Read every value below as a machine-learned estimate of what the stated method would give, not as a calculation or measurement. Some random noise has been added.

Here the energy of segregation (dopant at the optimal interface site minus dopant in the semiconductor) for a single ruthenium interstitial at the plane of contact between ScGe (CrB type) and Si(110) (remark: an idealized interface) is given by ML-estimated r²SCAN as -3.5 eV.
Our ML-estimated r²SCAN estimate of the interface segregation energy for Sn0.6Zn0.4O1.6 on Si(100) with tellurium occupying one Si site at the interface (remark: an idealized interface; a learned potential made the glass) is about -2.4 eV.
For the selenium-on-Ge substitution where Na (bcc) meets Ge(110) (remark: an idealized interface), the interface segregation energy expected from ML-estimated r²SCAN is -3.6 eV.
Result for a single iron interstitial at the interface of SiGe(100) with an overlayer of Pd (remark: an idealized interface), ML-estimated r²SCAN level, segregation energy: -1.9 eV.
Applied to tellurium at a site normally held by Si at the interface of TiGe2 (C54) on SiGe(100) (remark: an idealized interface), ML-estimated r²SCAN gives the segregation energy (minimum dopant energy over interface sites minus its energy within the semiconductor) as about -1.2 eV.
Checked the ML-estimated r²SCAN segregation energy (best interface site versus semiconductor bulk, negative values favour pile-up) for antimony on the Ge sublattice placed at the TaSi2-on-Ge(111) interface (remark: an idealized interface) and got -1.1 eV.
ML-estimated r²SCAN | tin occupying one Si site at the Si(110) face beneath a layer of ScAg (relaxed from COD 1509537) (remark: an idealized interface) | segregation energy (minimum dopant energy over interface sites minus its energy within the semiconductor) | -0.3 eV
This section concerns the Pd_i defect at the interface that Ge(100) forms with Hf (remark: an idealized interface), whose interface segregation energy (lowest-energy interface site minus semiconductor bulk site) in ML-estimated r²SCAN is -2.6 eV.
As for one bismuth atom in place of a host Si atom at the junction of VNi2Ga and SiGe(110) (remark: an idealized interface), the segregation energy (negative when the best interface site is more stable than a site inside the semiconductor) with ML-estimated r²SCAN comes out at about -0.98 eV.
Note that the ML-estimated r²SCAN segregation energy (negative when the best interface site is more stable than a site inside the semiconductor) for palladium at an interstitial site at the Ge(100) face beneath a layer of Os (remark: an idealized interface) is about -1.4 eV.
According to ML-estimated r²SCAN, the interfacial dopant segregation energy for the Al_i defect at the interface that Si(100) forms with Ta2Si (remark: an idealized interface) equals -1.99 eV.
System: scandium at an interstitial site where Cd (hcp) meets Si(100) (remark: an idealized interface); functional: ML-estimated r²SCAN; segregation energy (minimum dopant energy over interface sites minus its energy within the semiconductor): -2.07 eV.
The ML-estimated r²SCAN prediction for the dopant segregation energy of substitutional beryllium on the Si site in the interfacial region of NbGe2 (CrSi2 type)/SiGe(110) (remark: an idealized interface) is -0.87 eV.
The ML-estimated r²SCAN dopant segregation energy for bismuth on a host lattice site sitting between the Ru film and the Si(111) surface (remark: an idealized interface) is -0.5 eV.
ML-estimated r²SCAN segregation energy (dopant energy at the best interface site minus that inside the semiconductor) for a single scandium interstitial at the interface that Si(100) forms with Pb (remark: an idealized interface): -1.88 eV.
In the ML-estimated r²SCAN description of a single molybdenum interstitial placed at the Mo3Si-on-Si(110) interface (remark: an idealized interface), the minimum segregation energy (interface minus semiconductor interior, at the most favourable site) is about -2.1 eV.
We consider interstitial gold sitting between the Yb3Ge5 (AlB2 type with ordered vacancies) film and the SiGe(100) surface (remark: an idealized interface), for which the ML-estimated r²SCAN interface segregation energy (referenced to the dopant inside the semiconductor, negative if the best interface site attracts it) is -3.9 eV.
We consider the cobalt interstitial sitting between the Sc0.9Si0.1O1.55 film and the Ge(100) surface (remark: an idealized interface; a learned potential made the glass), for which the ML-estimated r²SCAN segregation energy per atom (most stable interface position minus a position inside the semiconductor) is about -1.3 eV.
